Surrogate-model predictions

Q: What does surrogate r2SCAN give for F_Si–V_Si pair, q = +1 in 4H-SiC?
A: The migration barrier is 6.88 eV.